Formula	Space group	Case	Method	Remark	Result
monoclinic Bi1 Co1 Y3	P2₁/m	migration of the Co interstitial, ion charge: 3, path: the easiest	ML-r2SCAN+rVV10 on a learned potential's paths	-	migration barrier 0.91 eV
Ru3Mo on amorphous ZrO2	-	-	ML-DFT-r2SCAN	a learned potential made the glass; this method failed a lab check	effective work function 4.36 eV
KCoCr4Se8	F-43m	-	ML-DFT-r2SCAN	-	shear modulus 20.5 GPa
orthorhombic Al3 O6 V1	Pna2₁	-	ML-DFT-r2SCAN	without LO-TO splitting	highest zone-center phonon 879 cm-1
monoclinic Ag3 La1 Sn2	C2/m	-	ML-r2SCAN+rVV10	-	bulk modulus 77 GPa
(112̄3) rhombohedral Br8 Cd3 Ge1 surface	R3̄m	-	ML-DFT-r2SCAN	-	ionization potential 6.55 eV
(Hf₀.₉₅Te₀.₀₅)O₂ glass	-	-	ML-r2SCAN with HSE06's shift	a learned potential made the glass; this method failed a lab check	estimated Tauc gap 4.91 eV
(0001) hexagonal B6 Ga1 Ta2 surface	P6/mmm	-	ML-DFT-r2SCAN	-	surface energy 0.72 J/m2
RbMnF₃(111)/CaHBr(001) stack	-	-	ML-r2SCAN+rVV10	this method failed a lab check	work of separation 0.29 J/m²
triclinic Au4 In1 Mn1	P1	-	ML-DFT-r2SCAN	-	plasma frequency 5.33 eV
Zn₀.₃₁₂₅Cd₀.₆₈₇₅S₀.₂₅Se₀.₅₆₂₅Te₀.₁₈₇₅/In₀.₃₁₂₅Al₀.₆₈₇₅As₀.₈₁₂₅P₀.₁₈₇₅ interface grown on GaSb(001)	-	-	ML-HSE06 + spin-orbit coupling	this method failed a lab check	hole barrier from the first layer into the second -0.46 eV
triclinic Mg16 S15 Sb1	P1̄	-	ML-r2SCAN, averaged at 300 K, over all directions	-	mean hole mass 3.7 mₑ
Zn(0001) on HfO2(111) (baddeleyite structure)	-	-	ML-r2SCAN+rVV10	this method failed a lab check	work of separation 0.60 J/m²
KF(100)/ScPtSb(100) interface, coincidence cell 2	-	-	ML-r2SCAN+rVV10 with HSE06 band edges	-	valence offset (film less substrate) -6.22 eV
tetragonal Ge4 Ni4 Sr1	I4/m	neutral Ge vacancy (V_Ge), Ge-rich	ML-DFT-r2SCAN	-	formation energy 1.49 eV
silicon tantalum strontium oxide glass (Si₀.₆Ta₀.₃₁Sr₀.₀₉O₂.₀₆₅)	-	-	ML-DFT-r2SCAN	a learned potential made the glass	formation energy -2.97 eV/atom
LaSn₃/InAs(110) interface	-	-	ML-DFT-r2SCAN	-	interface energy 0.07 J/m²
Ag(111)/ML ZrS₂	-	-	ML-r2SCAN+rVV10	-	unrelaxed work of separation 0.85 J/m²
SiO₂/HfO₂ (amorphous, oxide dipole layer with Tb/Te = 75/25)	-	-	ML-DFT-r2SCAN	a learned potential made the glass; this method failed a lab check; the HfO2 is largely crystalline	threshold shift -0.435 V
monoclinic Re1 Rh1 Sn4	P2₁/m	-	ML-DFT-r2SCAN	-	shear modulus 47.8 GPa
amorphous Pt54Mg40Y6 oxide	-	-	ML-DFT-r2SCAN	a learned potential made the glass	static dielectric constant 12.8
Te-Ge-Si glass (23 at.% Ge and 8 at.% Si, balance Te)	-	-	an ML model of a learned potential	-	density 5.05 g/cm³
orthorhombic Po1 Sc2 Se1 Zr2	Cmcm	-	ML-DFT-HSE06	-	estimated band gap 0.00 eV
Sc in Cu at 750 K	-	-	ML-DFT-r2SCAN	-	free energy of segregation to grain boundaries -0.79 eV